We used a machine-learned model to estimate what the named method would give for every value below; these are not calculations or measurements. Some random noise has been added.

Going by ML-predicted HSE06, the neutral binding energy (referenced to the two isolated neutral defects, positive if pairing is favoured) for the first-neighbour pair formed by interstitial Ti and one Sb atom in place of a host Ge atom in germanium should be about 0.5 eV.
System: a pair of adjacent defects in SiGe comprising B occupying one Si site and interstitial B; functional: ML-predicted HSE06; defect-pair binding energy (all species neutral, positive for attraction): 1.90 eV.
In ML-predicted HSE06, the defect binding energy (pair and separate parts all uncharged, positive means bound) associated with O substituting for Ge with the S interstitial as its nearest neighbour in SiGe (F-43m) is 3.01 eV.
Evaluating the total cluster binding energy for a dopant-vacancy complex of composition P3MgV in silicon (remark: all defects neutral) with ML-predicted HSE06 gives 7.7 eV.
System: a substitutional Mo atom adjacent to the W_i defect in Ge; functional: ML-predicted HSE06; binding energy (drop in energy from two distant neutral defects to one neutral pair): 2.4 eV.
Note on a single Zr atom replacing Si paired with Zr on a host lattice site at nearest-neighbour distance in Si (Fd-3m): neutral-pair binding energy (positive when the pair is more stable than its separate neutral parts) with ML-predicted HSE06 is about 1.9 eV.
Method: ML-predicted HSE06; property: defect-pair binding energy (all species neutral, positive for attraction); structure: the C interstitial directly beside Mg on a host lattice site in Si (Fd-3m); value: 2.7 eV.
